Machine-learning estimates, not calculations

AlN, complex of an As dopant on a N site and a Zr dopant on an Al site; ML-predicted HSE06 hybrid DFT (remark: shallow levels aren't counted); transition level above valence band (+4/+3) 0.14 eV
MoS2 (P63/mmc), Ta migration by the interstitial mechanism, bulk 2H, charge +2; surrogate r2SCAN meta-GGA; migration barrier 1.67 eV
tetragonal SrTiO<sub>3</sub> (I4/mcm), complex of a Se dopant on an O site and interstitial K; ML-predicted HSE06 hybrid DFT (remark: shallow levels aren't counted); transition level below conduction band (+3/+1) 2.11 eV
cubic Sc2O3 (Ia-3), P on Sc's site next to interstitial F; ML-HSE06 hybrid DFT (remark: shallow levels aren't counted); transition level above valence band (+1/-1) 4.08 eV
Cu, migration of the Cr<sub>Cu</sub>–V<sub>Cu</sub> pair; ML-predicted r2SCAN meta-GGA; migration barrier 0.76 eV
anatase (TiO<sub>2</sub>), complex of a Cl dopant on an O site and a Sr dopant on a Ti site; ML-predicted HSE06 hybrid DFT (remark: shallow levels aren't counted); transition level above valence band (+3/+1) 1.17 eV
Al2O3 (R-3c), Br migration by the vacancy mechanism, corundum, on O's site, paired with a vacancy of O, charge +1; ML-predicted r2SCAN meta-GGA; migration barrier 4.89 eV
C (Fd-3m), Sn on C's site next to interstitial Cl; ML-HSE06 hybrid DFT; binding energy (positive if they attract) (between neutral defects) 0.48 eV
baddeleyite-type HfO<sub>2</sub>, complex of a Si dopant on an O site and interstitial Li; ML-predicted HSE06 hybrid DFT; binding energy (positive if they attract) (Si_O(-1) + Li_i(+1) → Si_O–Li_i(0)) 0.64 eV
monoclinic Ga<sub>2</sub>O<sub>3</sub>, complex of a Cl dopant on an O site and interstitial Ni; ML-estimated HSE06 hybrid DFT (remark: shallow levels aren't counted); transition level above valence band (+2/+1) 2.81 eV
rutile SnO<sub>2</sub>, complex of a Si dopant on a Sn site and a Zr dopant on a Sn site; estimated HSE06 hybrid DFT; binding energy (positive if they attract) (Fermi level at mid-gap) 0.17 eV
ZnSe, complex of a F dopant on a Se site and interstitial Fe; ML-predicted HSE06 hybrid DFT; binding energy (positive if they attract) (between neutral defects) 0.89 eV
tetragonal ZrO<sub>2</sub> (P4<sub>2</sub>/nmc), migration of the C<sub>O</sub>–V<sub>O</sub> pair, doubly negative; ML-estimated r2SCAN meta-GGA; migration barrier 3.51 eV
monoclinic InGaZnO<sub>4</sub> (P2/m), complex of a Zn monovacancy and interstitial K, ordered arrangement of the alloy atoms; ML-estimated HSE06 hybrid DFT; binding energy (positive if they attract) (Fermi level at the valence band's top) -0.04 eV
2H-WSe<sub>2</sub>, complex of a Ca dopant on a W site and a Mo dopant on a W site; ML-predicted HSE06 hybrid DFT; binding energy (positive if they attract) (Ca_W(-3) + Mo_W(0) → Ca_W–Mo_W(-3)) -0.12 eV
hexagonal La<sub>2</sub>O<sub>3</sub> (P-3m1), complex of a S dopant on an O site and a La monovacancy; surrogate HSE06 hybrid DFT; binding energy (positive if they attract) (between neutral defects) 4.33 eV
GaN, complex of a Be dopant on a Ga site and a Sr dopant on a Ga site; estimated HSE06 hybrid DFT; binding energy (positive if they attract) (Be_Ga(0) + Sr_Ga(+1) → Be_Ga–Sr_Ga(+1)) 1.4 eV
Si2N2O (Cmc21), Ga on O's site next to a vacancy of Si; ML-HSE06 hybrid DFT; binding energy (positive if they attract) (Fermi level at the valence band's top) 7.21 eV
3C-SiC (F-43m), Au on Si's site next to P on Si's site; ML-HSE06 hybrid DFT (remark: shallow levels aren't counted); transition level above valence band (+1/0) 0.36 eV
zircon-type ZrSiO<sub>4</sub> (I4<sub>1</sub>/amd), Zn hopping between interstitial positions, net charge 0; surrogate r2SCAN meta-GGA; migration barrier 0.33 eV
MgO, complex of a Cd dopant on a Mg site and a La dopant on a Mg site; ML-estimated HSE06 hybrid DFT (remark: shallow levels aren't counted); transition level above valence band (+1/0) 5.89 eV
beta-Si3N4 (P63/m), Si on N's site next to interstitial Be; estimated HSE06 hybrid DFT; binding energy (positive if they attract) (Si_N(-1) + Be_i(0) → Si_N–Be_i(-1)) 0.99 eV
cubic In<sub>2</sub>O<sub>3</sub>, complex of an In monovacancy and interstitial Mn; ML-HSE06 hybrid DFT (remark: shallow levels aren't counted); transition level above valence band (0/-1) 2.1 eV
cubic Y<sub>2</sub>O<sub>3</sub>, complex of a Be dopant on an Y site and a C dopant on an Y site; ML-HSE06 hybrid DFT (remark: shallow levels aren't counted); transition level above valence band (-2/-4) 4.99 eV
LaAlO3 (R-3c), W migration by the interstitial mechanism, rhombohedral, charge +6; ML-r2SCAN meta-GGA; migration barrier 3.78 eV
alpha-quartz SiO<sub>2</sub>, complex of an Ag dopant on a Si site and interstitial Cu; estimated HSE06 hybrid DFT (remark: shallow levels aren't counted); transition level above valence band (-2/-4) 7.5 eV
zinc blende Si<sub>0.5</sub>Ge<sub>0.5</sub> (F-43m), complex of a P dopant on a Si site and a Si self-interstitial, ordered arrangement of the alloy atoms; ML-predicted HSE06 hybrid DFT; binding energy (positive if they attract) (P_Si(+1) + Si_i(+2) → P_Si–Si_i(+3)) -0.61 eV
Ge, migration of the Si<sub>Ge</sub>–V<sub>Ge</sub> pair, singly negative; surrogate HSE06 hybrid DFT; migration barrier 1.12 eV
GaAs, complex of a Li dopant on a Ga site and a Mg dopant on a Ga site; surrogate HSE06 hybrid DFT; binding energy (positive if they attract) (Li_Ga(0) + Mg_Ga(-1) + h⁺ → Li_Ga–Mg_Ga(0)) 0.28 eV
Si, complex of interstitial Be and interstitial C; ML-predicted HSE06 hybrid DFT; binding energy (positive if they attract) (Be_i(0) + C_i(0) → Be_i–C_i(0)) 2.11 eV
zinc-blende GaSb (F-43m), Nb on Ga's site next to interstitial Co; ML-predicted HSE06 hybrid DFT; binding energy (positive if they attract) (Fermi level at the conduction band's bottom) 0.17 eV
cubic BAs (F-43m), Ca on B's site next to Ti on B's site; ML-HSE06 hybrid DFT; binding energy (positive if they attract) (Fermi level at the valence band's top) 0.13 eV